Properties predicted by machine learning for materials that may not exist (not calculations)

When Co2ScMoO6 (space group P1) is calculated with ML-r²SCAN+U, the electron effective mass m* is 4.7 mₑ. We ran ML-r²SCAN on Ge2HgF6 (space group Immm) and found that its electron effective mass m* is 0.94 mₑ. We ran ML-r²SCAN+rVV10 on Cs2Y2Te3Se (space group P3m1) and found that its electron effective mass m* is 0.50 mₑ. When Sb2OS2 (space group P-1) is calculated with ML-r²SCAN+rVV10, the electron effective mass m* is 0.50 mₑ.